According to ML-r²SCAN, Rh15Te16 (space group P2/m, No. 10) has an interband ε2 (1.25 eV) of 26.5.

According to ML-r2SCAN+rVV10, AuSr2GeP (space group P2_1/m, No. 11) has an interband ε2 (1.25 eV) of 9.4.

At the ML-r2SCAN+rVV10 level, Pd3IrTe8 (space group C2/m) shows an interband ε2 (1.25 eV) of 43.3.

At the ML-r²SCAN level, HfNiP4 (space group Cmmm) shows an interband ε2 (1.25 eV) of 22.4.

At the ML-r²SCAN level, Sc2Al2NiPt4Au2 (space group P-3m1) shows an interband ε2 (1.25 eV) of 28.7.

At the ML-r2SCAN+rVV10 level, Sr8GaTe2Au7 (space group P1) shows an interband ε2 (1.25 eV) of 16.5.

At the ML-r²SCAN level, TlCuGaO4 (space group P21/m) shows an interband ε2 (1.25 eV) of 2.63.

According to ML-r²SCAN, IrMn (space group P4/mmm, No. 123) has an interband ε2 (1.25 eV) of 24.9.

According to ML-r²SCAN, GaCu2Ag9 (space group P4/mmm, No. 123) has an interband ε2 (1.25 eV) of 9.4.

At the ML-r²SCAN level, Re3C2O (space group C2/m, No. 12) shows an interband ε2 (1.25 eV) of 13.4.

At the ML-r²SCAN level, Ga2ZnY5 (space group I4/mcm, No. 140) shows an interband ε2 (1.25 eV) of 32.0.

According to ML-r²SCAN, Rh3La4Si (space group Pmm2, No. 25) has an interband ε2 (1.25 eV) of 30.5.

According to ML-r²SCAN, AlRh4Hf2Mg (space group R-3m, No. 166) has an interband ε2 (1.25 eV) of 19.9.

At the ML-r²SCAN level, InAu6Sr2Si (space group C2/m, No. 12) shows an interband ε2 (1.25 eV) of 28.6.

At the ML-r²SCAN level, Sn6YSr (space group P4/mmm, No. 123) shows an interband ε2 (1.25 eV) of 51.0.

At the ML-r2SCAN+rVV10 level, Au2Mo6Bi4Y3Se8 (space group P3m1, No. 156) shows an interband ε2 (1.25 eV) of 7.4.

At the ML-r²SCAN level, RuCaB (space group C2/m, No. 12) shows an interband ε2 (1.25 eV) of 10.6.

According to ML-r²SCAN, Ru2AgMgYLa2 (space group P2/m, No. 10) has an interband ε2 (1.25 eV) of 30.6.

According to ML-r²SCAN, LaAuZnGa2 (space group I-4m2) has an interband ε2 (1.25 eV) of 17.6.

At the ML-r²SCAN level, RhTi4C2 (space group Ibca, No. 73) shows an interband ε2 (1.25 eV) of 30.6.

According to ML-r²SCAN, Ir2MgBaGe2 (space group P-3m1, No. 164) has an interband ε2 (1.25 eV) of 17.1.

According to ML-r²SCAN, Sc2RhGe4 (space group R-3m) has an interband ε2 (1.25 eV) of 26.4.

According to ML-r²SCAN, GaRu4Hf3 (space group P4/mmm, No. 123) has an interband ε2 (1.25 eV) of 14.7.

At the ML-r²SCAN level, LaRu2P (space group Cmcm) shows an interband ε2 (1.25 eV) of 28.4.